# A fitted model's guesses for real and hypothetical materials (not simulated directly)

Q: What does ML-HSE06 give for a (011)-oriented monoclinic Ta3O6N surface [Cc, No. 9] (from the bulk band edges)?
A: The ionization energy is 8.16 eV.

Task: estimate the ML-r2SCAN with HSE06 band edges result for interstitial oxygen (O_{i}) in tetragonal NaLi3IrO4 [I41/a, No. 88] (remark: further charges may be stable).
Answer: (0/1−) CTL above the VBM 1.67 eV

Q: What does ML-r2SCAN give for Ca2Ni3SbGa4 [P-4m2]?
A: The plasma frequency ω_p is 4.30 eV.

Task: estimate the ML-r2SCAN+rVV10 result for glassy (Al2O3)0.486(Y2O3)0.419(CaO)0.095 (remark: a learned potential made the glass).
Answer: E_form -3.53 eV atom⁻¹

Q: What does ML-r2SCAN+rVV10 give for trigonal Na2HfBr6 [P-31m, No. 162]?
A: The conduction-band effective mass is 4.2 m0.

Task: estimate the ML-r2SCAN+rVV10, from the Fermi surface result for cubic LiInGaNi [Fm-3m, No. 225].
Answer: ⟨ω_p⟩ 7.11 eV

Q: What does ML-r2SCAN and r2SCAN+rVV10 give for monoclinic S2O5 [P21/c, No. 14]?
A: The static ε_r is 5.13.

Task: estimate the ML-r2SCAN result for triclinic YSc7Zn4Os4 [P1, No. 1].
Answer: estimated band gap 0.00 eV